Values estimated by a neural network (not simulated directly):

| Crystal | Method | Remark | n-type barrier height [eV] |
|---|---|---|---|
| monolayer SnS2 on Ru(11-20) | ML-r²SCAN+rVV10 with HSE06 band edges | this method failed a lab check | 0.73 |
| ZrSiSe/monolayer h-BN junction | ML-r²SCAN+rVV10 with HSE06 band edges | this method failed a lab check | 3.78 |
| monolayer MoS2 on Co(0001) | ML-r²SCAN+rVV10 with HSE06 band edges | this method failed a lab check | 0.68 |
| Ag(100)/monolayer MoTe2 junction | ML-r²SCAN+rVV10 with HSE06 band edges | this method failed a lab check | 0.47 |
| TaN(100)/monolayer WSe2 junction | ML-r²SCAN+rVV10 with HSE06 band edges | this method failed a lab check | 0.44 |
| Ag(100)/monolayer BiOI junction | ML-r²SCAN+rVV10 with HSE06 band edges | this method failed a lab check | -0.57 |
| HfSiS/monolayer SnSe junction | ML-r²SCAN+rVV10 with HSE06 band edges | this method failed a lab check | 1.30 |
| PtTe2/monolayer MoTe2 junction | ML-r²SCAN+rVV10 with HSE06 band edges | this method failed a lab check | 0.62 |
| monolayer InSe on W(100) | ML-r²SCAN+rVV10 with HSE06 band edges | this method failed a lab check | 1.06 |
| TaS2/monolayer ZrS2 junction | ML-r²SCAN+rVV10 with HSE06 band edges | this method failed a lab check | 1.03 |
| PtTe/monolayer Bi2Te3 junction | ML-r²SCAN+rVV10 with HSE06 band edges | this method failed a lab check | -0.27 |
| Pd(100)/monolayer MoTe2 junction | ML-r²SCAN+rVV10 with HSE06 band edges | this method failed a lab check | 0.86 |
| HfN(100)/monolayer antimonene junction | ML-r²SCAN+rVV10 with HSE06 band edges | this method failed a lab check | 0.64 |
| monolayer BiOI on Sb(01-12) | ML-r²SCAN+rVV10 with HSE06 band edges | this method failed a lab check | -0.31 |
| NbSe2/monolayer h-BN junction | ML-r²SCAN+rVV10 with HSE06 band edges | this method failed a lab check | 3.99 |
| Cu(111)/monolayer MoSi2N4 junction | ML-r²SCAN+rVV10 with HSE06 band edges | this method failed a lab check | 0.60 |
| Ir(111)/monolayer MoSSe (Se side down) junction | ML-r²SCAN+rVV10 with HSE06 band edges | this method failed a lab check | 1.02 |
| Zn(0001)/monolayer Bi2Te3 junction | ML-r²SCAN+rVV10 with HSE06 band edges | this method failed a lab check | -0.67 |
| monolayer BiOBr on Ir(111) | ML-r²SCAN+rVV10 with HSE06 band edges | this method failed a lab check | 0.02 |
| Os(10-10)/monolayer GaSe junction | ML-r²SCAN+rVV10 with HSE06 band edges | this method failed a lab check | 0.99 |
| TiSe2/monolayer ZrS3 junction | ML-r²SCAN+rVV10 with HSE06 band edges | this method failed a lab check | 0.77 |
| Al(111)/monolayer MoSSe (Se side down) junction | ML-r²SCAN+rVV10 with HSE06 band edges | this method failed a lab check | 0.68 |
| Ru(0001)/monolayer SnS junction | ML-r²SCAN+rVV10 with HSE06 band edges | this method failed a lab check | 0.82 |
| As(0001)/monolayer Bi2Te3 junction | ML-r²SCAN+rVV10 with HSE06 band edges | this method failed a lab check | -0.57 |